Rough figures, taken from calculations and perturbed at random

Al2O3 (C2/m), C atom at an interstitial site, q = -2, θ-phase; approximate r2SCAN; long-range migration barrier (along [0 1 0]): 1.17 eV
zinc-blende CdTe (F-43m), Cl_Te-Na_Cd pair; approximate HSE06; neutral binding energy: 2.58 eV
quartz (SiO2) (P3221), Hf_Si-F_i complex; approximate HSE06 (remark: the host may rearrange around Hf_Si–F_i(0); Hf_Si–F_i can rearrange into a lower defect; F_i can rearrange into a lower defect); binding energy with pair and constituents neutral: 0.84 eV
C, Sb interstitial [+1], diamond-cubic, unpaired electrons: 2; approximate r2SCAN (remark: The final single points moved r2SCAN's barrier by +0.16 eV, so it depends on the k-points, or on which electronic state a run finds; If the spin changes on the way, to 0 unpaired electrons, the barrier in r2SCAN could be as low as 5.20 eV; If the spin changes on the way, to 0 unpaired electrons, the barrier in HSE06 could be as low as 5.27 eV); migration enthalpy (in all three dimensions): 6.21 eV
germanium, nearest-neighbour pair of an interstitial F atom and the B-on-Ge substitution; approximate HSE06; neutral binding energy: 1.24 eV
wurtzite AlN, carbon atom occupying a nitrogen site next to carbon at a nitrogen site; approximate HSE06; thermodynamic -1/-2 level above the valence band: 2.67 eV
wurtzite GaN, C_N-Li_Ga complex; approximate HSE06 (remark: C_N–Li_Ga(+5) can rearrange into a lower defect; C_N–Li_Ga(+5) may not be converged; C_N–Li_Ga can rearrange into a lower defect; the host may rearrange around C_N(+3)); binding energy of the pair in charge state +5: 6.03 eV
tetragonal SrTiO3, Mn interstitial in charge state +2, unpaired electrons: 3; approximate HSE06 (remark: If the spin changes on the way, to 5 unpaired electrons, the barrier in r2SCAN in the smaller cell could be as low as 1.53 eV); activation energy for migration (in all three dimensions): 2.43 eV
zircon, ZrSiO4, nearest-neighbor pair of Y on the Zr site and an Al atom occupying a Si site; approximate HSE06; charge-neutral pair binding energy: 0.19 eV
Si3N4, diffusing Zr interstitials with charge +2, β-phase, unpaired electrons: 2; approximate r2SCAN; hopping barrier for long-range diffusion (along [0 0 1]): 0.87 eV
wurtzite ZnO (P63mc), Cl_O-N_O pair; approximate HSE06; binding energy with pair and constituents neutral: 1.02 eV
cubic Y2O3 (Ia-3), Zr_Y-O_i complex; approximate HSE06; transition level above valence band (-1/-2): 5.94 eV
zinc-blende GaAs, single Zn atom replacing Ga and the As monovacancy side by side; approximate HSE06 (remark: v_As can rearrange into a lower defect); binding energy with the Fermi level at mid-gap: 0.7 eV
Pt, Zr_Pt-V_Pt pair, fcc; approximate r2SCAN; migration enthalpy (in all three dimensions): 1.3 eV
HfSiO4 (I41/amd), Si on Hf's site next to interstitial H; approximate HSE06; charge transition level (+2/+1) below the conduction band minimum: 6.86 eV
monoclinic ZrO2, Mg_Zr-Y_Zr complex; approximate HSE06; -1/-3 thermodynamic level below the CBM: 3.97 eV
cubic In2O3, Hf on In's site next to interstitial H; approximate HSE06; binding energy for E_F pinned at the conduction band's bottom: -0.15 eV
CuAu-I ordered InGaAs2 (P-4m2), Si_Ga-V_In complex, an ordered alloy; approximate HSE06 (remark: Si_Ga–v_In(-2) can rearrange into a lower defect; Si_Ga–v_In can rearrange into a lower defect; v_In can rearrange into a lower defect); energy gain upon Si_Ga(+1) + v_In(-2) + e⁻ → Si_Ga–v_In(-2): 1.21 eV
cubic Sc2O3 (Ia-3), Al on Sc's site next to N on O's site; approximate HSE06; charge-conserving binding energy for Al_Sc(0) + N_O(0) → Al_Sc–N_O(0): 0 eV
polar orthorhombic HfO2, N on the O sublattice in the first coordination shell of Al occupying one Hf site; approximate HSE06; association energy for Al_Hf(-1) + N_O(0) → Al_Hf–N_O(-1): 0.4 eV
h-BN (P63/mmc), carbon on the nitrogen site paired with magnesium replacing a boron atom; approximate HSE06 (remark: C_N–Mg_B(-1) has rearranged away from the named sites); 0/-1 ionization level above the VBM: 2.18 eV
LiTaO3, interstitial F atoms in charge state +1, rhombohedral; approximate r2SCAN (remark: The r2SCAN search in 80 sites also met a path whose top is at only about 2.2 eV; At the highest saddle the closed shell isn't the lowest electronic state); long-range migration barrier (in all three dimensions): 2.66 eV
diamond cubic Si, S in place of one Si atom next to an extra, interstitial O atom; approximate HSE06; ε(+1/0) measured down from the conduction band edge: 0.44 eV
β-Ga2O3, Li_Ga-Li_Ga pair; approximate HSE06 (remark: Li_Ga–Li_Ga(-4) may not be converged); binding energy associated with Li_Ga(-2) + Li_Ga(-2) → Li_Ga–Li_Ga(-4): -1.51 eV